Properties predicted by machine learning for real and hypothetical materials (not calculations):

* monoclinic Cu₂Sr₃ (C2/c): ML-r²SCAN+rVV10 magnetic moment 0.002 μB per atom
* hexagonal W₃S₂Se₄ (P6̄m2): ML-r²SCAN+rVV10 shifted to the HSE06 gap zero-frequency electronic refractive index 3.35
* CdC2O4 (C2/c): ML-r²SCAN+rVV10 hole DOS mass mdh 6.5 m_0
* tetragonal Cr₅MoW₄ (P4/mmm): ML-r2SCAN average volume per atom 13.6 Å³ per atom